These calculated values have been blurred a little, so none is exact.

Next is Ta on Hf's site next to Y on Hf's site in monoclinic HfO2 (P21/c), where approximate DFT-HSE06 puts the ε(-/2-) − E_v at 5.14 eV.
System: the H_i-N_O complex in argutite (GeO2) (remark: N_O–H_i(+4) may not be converged); functional: approximate DFT-r2SCAN; ε(4+/+) − E_v: about -0.53 eV.
For reference, the approximate DFT-HSE06 ε(+/0) − E_v for the P_C-Be_Si complex in 4H-SiC (P63mc) is -0.19 eV.
Going by approximate DFT-r2SCAN, the ε(3+/+) − E_v for F on C's site next to Ti on Si's site in 4H-SiC (P63mc) should be 0.68 eV.
